{"formula": "Au₃Fe₄Pd₆ZnAl₆", "sg": "Pmmm", "case": "(012) surface", "xc": "ML-r²SCAN", "vacuum work function [eV]": 4.7}
{"formula": "Cu₂Al₂Se₃S", "sg": "C2", "xc": "ML-r2SCAN+rVV10", "conduction-band effective mass [m₀]": 0.21}
{"formula": "amorphous HfSiO₄ with a CdLu overlayer, with 4.5 interfacial O atoms per nm²", "xc": "ML-r²SCAN", "remark": "a learned potential made the glass", "unrelaxed work of separation [J/m^2]": 2.8}
{"formula": "TaNbSi₂P₂", "sg": "P4mm", "xc": "ML-r2SCAN+rVV10", "Drude plasma frequency [eV]": 2.7}
{"formula": "Sn", "sg": "I4₁/amd", "case": "dilute Pd impurity", "xc": "ML-r²SCAN", "heat of solution with respect to the pure elemental solute [eV]": -0.5}
{"formula": "Cu alloyed with F (T = 400 K)", "xc": "ML-r²SCAN", "ΔG_seg at grain boundaries [eV]": -1.0}
{"formula": "monolayer SnO in contact with AuAl₂(111)", "xc": "ML-r2SCAN+rVV10", "unrelaxed work of separation W_sep [J/m^2]": 0.8}
{"formula": "YTaO₄", "sg": "C2/c", "case": "Br_O defect", "xc": "ML-HSE06", "remark": "further charges may be stable", "transition level ε(+/0) measured from the VBM [eV]": 4.4}
{"formula": "Ba₂PbO₃", "sg": "P1̄", "xc": "ML-r²SCAN", "electronic part of the relative permittivity at the r²SCAN level": 4.2}
{"formula": "Y₂TaS₅", "sg": "Pnnm", "xc": "ML-r2SCAN+rVV10", "estimated E_gap [eV]": 0.0}
{"formula": "monolayer phosphorene in contact with TiS₂", "xc": "ML-r2SCAN+rVV10", "unrelaxed work of separation W_sep [J/m^2]": 0.3}
{"formula": "SrCaTe₂", "sg": "R3̄m", "xc": "ML-r2SCAN+rVV10", "isotopically pure average lattice thermal conductivity at 300 K (r2SCAN, BTE) [W/(m·K)]": 7}
{"formula": "Ge2TeO", "sg": "Pmc21", "case": "O and Te on each other's sites, charge: 0", "xc": "ML-r2SCAN+rVV10", "E_f (close antisite pair) [eV]": 1.3}
{"formula": "InAlN (In content 18.75%)/AlGaN (Al content 18.75%) heterojunction, (0001) orientation, at the in-plane lattice constant of AlN", "xc": "ML-HSE06 + spin-orbit coupling", "remark": "this method failed a lab check", "conduction band step from the first layer to the second layer [eV]": 0.0}
{"formula": "NaTl2PaTe4", "sg": "P2/m", "xc": "ML-r2SCAN+rVV10", "effective hole mass [m₀]": 0.5}
{"formula": "TaB contact on GaP(100)", "xc": "ML-r2SCAN with HSE06 band edges", "remark": "this method failed a lab check", "Schottky barrier Φn [eV]": 1.1}